La3 Rh1 S7 Si1(11-20) in P63, #173, from the bulk band edges | ML-HSE06 | ionization potential (IP) 4.01 eV
Cu2 Mg1 O2(105) in I41/amd, #141, from the bulk band edges | ML-HSE06 | ionization potential (IP) 5.08 eV
In1 O2 P1 S2(10-1) in C2, #5, from the bulk band edges | ML-r2SCAN+rVV10 | ionization potential (IP) 7.20 eV
Al2 As1 Cu1 Te2(100) in I-4m2, #119, from the bulk band edges | ML-r2SCAN+rVV10 | ionization potential (IP) 4.85 eV
Cd2 Mg1 S3(110) in Imm2, #44, from the bulk band edges | ML-r2SCAN+rVV10 | ionization potential (IP) 6.52 eV
Mo1 O1 Se1(0001) in P-3m1, #164, from the bulk band edges | ML-r2SCAN+rVV10 | ionization potential (IP) 5.42 eV
O1 Se2 Sr3(10-11) in P-3m1, #164, from the bulk band edges | ML-HSE06 | ionization potential (IP) 4.59 eV
Y2ZnGeO6 in C2/c, (110) surface, from the bulk band edges | ML-r²SCAN | ionization potential (IP) 6.35 eV
La1 O6 Rb1 Se2(11-1) in C2/c, #15, from the bulk band edges | ML-HSE06 | ionization potential (IP) 6.73 eV
Ca5 O30 Sn6 Sr7 Te2(110) in P21/c, #14, from the bulk band edges | ML-HSE06 | ionization potential (IP) 6.20 eV
Al1 As9 In8 Te1(101) in P1, #1, from the bulk band edges | ML-r²SCAN | ionization potential (IP) 5.05 eV
Cs1 Ga1 Se1 Te1(10-1) in C2/c, #15, from the bulk band edges | ML-HSE06 | ionization potential (IP) 4.88 eV
Ba3Zr2O7 in I4/mmm, (001) surface, from the bulk band edges | ML-r²SCAN | ionization potential (IP) 4.05 eV
Ag4 Ge1 S4 Se2 Si1(101) in Imm2, #44, from the bulk band edges | ML-r²SCAN | ionization potential (IP) 5.60 eV
Cd8Si7GeAs4P12 in P21/c, (10-1) surface, from the bulk band edges | ML-HSE06 | ionization potential (IP) 5.43 eV
C6 Co1 K2 N6 Na1(010) in P21/c, #14, from the bulk band edges | ML-r²SCAN | ionization potential (IP) 8.09 eV